formula & functional & remark & conduction-band offset ΔE$_c$ (insulator minus the semiconductor) [eV] \\
\hline
InP channel with an amorphous Hf$_x$Si$_{1-x}$O$_2$ (x = 0.6) dielectric & ML-r2SCAN with hybrid band edges & a learned potential made the glass; this method failed a lab check & 3.29 \\
4H-SiC channel with an amorphous Al$_{0.8}$Sc$_{0.2}$O$_{1.29}$N$_{0.14}$ dielectric & ML-r2SCAN with hybrid band edges & a learned potential made the glass; this method failed a lab check & 1.02 \\
Si channel with an amorphous Ge$_{0.9}$B$_{0.1}$O$_{1.42}$N$_{0.35}$ dielectric & ML-r2SCAN with hybrid band edges & a learned potential made the glass; this method failed a lab check & 0.58 \\
InGaAs$_2$ channel with an amorphous Dy$_x$B$_{1-x}$O (x = 0.8) dielectric & ML-r2SCAN with hybrid band edges & a learned potential made the glass; this method failed a lab check; 4f levels left out & 2.56 \\
3C-SiC channel with an amorphous Ge$_{0.9}$In$_{0.1}$O$_{1.95}$ dielectric & ML-r2SCAN with hybrid band edges & a learned potential made the glass; this method failed a lab check & 0.34 \\
4H-SiC channel with an amorphous N$_{0.9}$Zr$_{0.1}$O$_{1.1}$ dielectric & ML-r2SCAN with hybrid band edges & a learned potential made the glass; this method failed a lab check & 1.51 \\
3C-SiC channel with an amorphous SiO$_{1.71}$N$_{0.19}$ dielectric & ML-r2SCAN with hybrid band edges & a learned potential made the glass; this method failed a lab check & 3.68 \\
4H-SiC channel with an amorphous In$_{0.7}$Ca$_{0.3}$O$_{1.35}$ dielectric & ML-r2SCAN with hybrid band edges & a learned potential made the glass; this method failed a lab check & -1.85 \\
GaN channel with an amorphous Ti$_x$Ge$_{1-x}$O$_2$ (x = 0.8) dielectric & ML-r2SCAN with hybrid band edges & a learned potential made the glass; this method failed a lab check & 0.91 \\
1L WSe$_2$ channel with an amorphous BeO dielectric & ML-r2SCAN with hybrid band edges & a learned potential made the glass; this method failed a lab check & 3.28 \\
GaN channel with an amorphous Pa$_{0.6}$Hf$_{0.4}$O$_{1.4}$N$_{0.6}$ dielectric & ML-r2SCAN with hybrid band edges & a learned potential made the glass; this method failed a lab check & 0.70 \\
amorphous Al0.6Gd0.4O1.5 on GaN & ML-r2SCAN with hybrid band edges & a learned potential made the glass; this method failed a lab check & 2.14 \\
Ge channel with an amorphous Al$_{0.7}$Sc$_{0.3}$O$_{1.5}$ dielectric & ML-r2SCAN with hybrid band edges & a learned potential made the glass; this method failed a lab check & 2.92 \\
4H-SiC channel with an amorphous Si$_x$Zr$_{1-x}$O$_2$ (x = 0.8) dielectric & ML-r2SCAN with hybrid band edges & a learned potential made the glass; this method failed a lab check & 2.38 \\
1L WS$_2$ channel with an amorphous Si$_{0.6}$La$_{0.4}$O$_{1.8}$ dielectric & ML-r2SCAN with hybrid band edges & a learned potential made the glass; this method failed a lab check & 2.83 \\
4H-SiC channel with an amorphous Be$_{0.9}$Tm$_{0.1}$O$_{1.05}$ dielectric & ML-r2SCAN with hybrid band edges & a learned potential made the glass; this method failed a lab check; 4f levels left out & 1.73 \\